Estimated by a model fitted to DFT

* Ti2AlC (0001) [P63/mmc]/SiS2 (100) [Ibam] stack: ML-estimated r²SCAN+rVV10 (remark: this method failed a lab check: work of separation) work of separation 2.5 J/m²
* P63/mmc Cr2AlC(0001) on Ibam Ti6Ge5(110): ML-estimated r²SCAN+rVV10 work of separation 4.68 J/m²
* Ni (001) on PbF2 (110): ML-estimated r²SCAN+rVV10 (remark: this method failed a lab check: a work of adhesion's change between two substrates) work of separation 0.9 J/m²
* Sn (110) [I41/amd]/Pt2Si3 (0001) [P63/mmc] stack: ML-estimated r²SCAN+rVV10 work of separation 1.88 J/m²
* ZrTe (11-20) [P-6m2]/NiGe (101) [Pnma] stack: ML-estimated r²SCAN+rVV10 work of separation 2.24 J/m²
* P63/mmc PdTe(10-10) on Cmcm Fe3Al2Si4(010): ML-estimated r²SCAN+rVV10 work of separation 2.42 J/m²
* TiC (100) [Fm-3m]/PtCoO2 (11-20) [R-3m] stack: ML-estimated r²SCAN+rVV10 work of separation 2.1 J/m²
* PrCd (100) [Pm-3m]/LuRh2 (111) [Fd-3m] stack: ML-estimated r²SCAN+rVV10 work of separation 3.69 J/m²
* YMg (110) [Pm-3m]/NbIr (100) [P4/mmm] stack: ML-estimated r²SCAN+rVV10 work of separation 3.98 J/m²
* AgTcO4 (112) [I41/a]/Ca3BiN (110) [Pm-3m] stack: ML-estimated r²SCAN+rVV10 work of separation 1.16 J/m²
* P3121 BeF2(10-10) on I4/mmm Li2CN2(101): ML-estimated r²SCAN+rVV10 work of separation 0.63 J/m²
* TaMoN (001) [P4/nmm]/PtSi (100) [Pnma] stack: ML-estimated r²SCAN+rVV10 work of separation 2.14 J/m²
* Ba3As2O8 (0001) [R-3m]/BaZnO2 (0001) [P3121] stack: ML-estimated r²SCAN+rVV10 work of separation 1.12 J/m²
* TbHg (100) [Pm-3m]/TmMg (100) [Pm-3m] stack: ML-estimated r²SCAN+rVV10 work of separation 2.98 J/m²
* Os (0001) on ReB2 (10−10): ML-estimated r²SCAN+rVV10 (remark: this method has passed no lab check, and failed one on pairs that react) work of separation 5.23 J/m²
* V3Sb (111) [Pm-3n]/Y2C (0001) [R-3m] stack: ML-estimated r²SCAN+rVV10 work of separation 2.49 J/m²